A fitted model's guesses for real and hypothetical materials.

| Compound | Space group | Functional | Shear modulus [GPa] |
|---|---|---|---|
| Pr$_3$Mn$_5$GeRh$_3$C$_6$ | Amm2 | ML-r2SCAN | 71 |
| Ba$_2$Ra$_2$Hf$_3$ZrO$_{12}$ | Im-3m | ML-r2SCAN+rVV10 | 113 |
| Sc$_{12}$Ti$_{18}$Pt$_5$S$_{10}$ | Pbam | ML-r2SCAN | 69 |
| CeInRuNO2 | C222, No. 21 | ML-r2SCAN | 54 |